Estimates, from a fitted model

Columns: ML-estimated lattice part of the thermal conductivity [W/(m K)]; ML-estimated Debye θ [kelvin]; ML-estimated volume per atom [Å³ per atom]
Ag$_{0.86}$InZn$_{0.14}$Se$_2$, 0.475 175 26
DyZn3P3, 4.40 357 19.5